According to ML-r2SCAN, Ta2P (P-62m) has a shear sound velocity of 2.7 km s⁻¹. At the ML-r2SCAN level, YHf₆Sn₆ (P6/mmm) shows a shear sound velocity of 2.5 km s⁻¹. At the ML-r2SCAN level, Ba₁₂AgSn₃Pt₄Au₉ (P6₃/mmc) shows a shear sound velocity of 1.4 km s⁻¹. At the ML-r²SCAN+rVV10 level, MnHg₂GeF₁₂ (P-1) shows a shear sound velocity of 1.5 km s⁻¹. At the ML-r2SCAN level, Sr₂InAuO₆ (Fm-3m) shows a shear sound velocity of 3.1 km s⁻¹. At the ML-r2SCAN level, YLa₂SiN (P4/mmm) shows a shear sound velocity of 3.0 km s⁻¹. According to ML-r2SCAN, CaVTe₄Pd₁₆S₇ (I4mm) has a shear sound velocity of 2.0 km s⁻¹. According to ML-r2SCAN, Y₄GeSiC₂ (P-6m2) has a shear sound velocity of 3.5 km s⁻¹. According to ML-r2SCAN, Mn₂NiGaC (P4/mmm) has a shear sound velocity of 3.3 km s⁻¹. According to ML-r2SCAN, Ba₃MgTiWO₉ (P6₃mc) has a shear sound velocity of 3.1 km s⁻¹. According to ML-r2SCAN, Cu₂AgSnP₇ (P2₁/m) has a shear sound velocity of 3.2 km s⁻¹. At the ML-r2SCAN level, Mg₈Al₂InCu₃Ge (P2₁/c) shows a shear sound velocity of 2.9 km s⁻¹. At the ML-r2SCAN level, AlIn3Ga4N8 (C2/c) shows a shear sound velocity of 3.7 km s⁻¹. At the ML-r2SCAN level, Y2Ba3InAl4 (P-4m2) shows a shear sound velocity of 2.3 km s⁻¹. At the ML-r2SCAN level, CuSbS (P213) shows a shear sound velocity of 2.1 km s⁻¹. According to ML-r2SCAN, Y₈AsSb₄S₃ (R-3m) has a shear sound velocity of 3.0 km s⁻¹.